* cubic Fe3 Mo1 O24 Sn8 Te1 W3 in Fm-3m: ML-r2SCAN+U formation energy per atom -1.67 eV/atom
* orthorhombic B6 Rh1 Sc2 in Pmmn: ML-r²SCAN formation energy per atom -0.77 eV/atom
* Mg3Ga11 in Immm: ML-r²SCAN formation energy per atom 0.00 eV/atom
* hexagonal yttrium niobate (YNbO<sub>4</sub>) in P6<sub>3</sub>: ML-r²SCAN formation energy per atom -3.39 eV/atom
* tetragonal Co5 Ra4 Zr1 in I4/m: ML-r²SCAN formation energy per atom 0.24 eV/atom
* monoclinic Co2 Hf1 Nb1 in P2<sub>1</sub>/m: ML-PBEsol formation energy per atom -0.31 eV/atom
* cubic Co1 Cr2 Mn1 in F-43m: ML-r²SCAN formation energy per atom 0.04 eV/atom
* monoclinic Nb3 P4 in C2/m: ML-r2SCAN+rVV10 formation energy per atom -0.88 eV/atom
* tetragonal Fe3 Pd12 Sn1 in P4/mmm: ML-r²SCAN formation energy per atom -0.22 eV/atom
* TaMn2Al5 in I4/mmm: ML-r²SCAN formation energy per atom -0.30 eV/atom
* cubic Ni2 Zn1 Zr1 in Fm-3m: ML-PBEsol formation energy per atom -0.39 eV/atom
* LaAgIn2 in Cmcm: ML-r²SCAN formation energy per atom -0.52 eV/atom
* triclinic In1 O3 P1 W1 in P1: ML-r2SCAN+rVV10 formation energy per atom -1.69 eV/atom
* Fe4Co2GaGe in C2/m: ML-r²SCAN formation energy per atom -0.11 eV/atom
* orthorhombic copper gallium sulfide (CuGaS<sub>2</sub>) in Pmn2<sub>1</sub>: ML-r²SCAN formation energy per atom -0.63 eV/atom
* BaScSe2F in P4/mmm: ML-r²SCAN formation energy per atom -2.78 eV/atom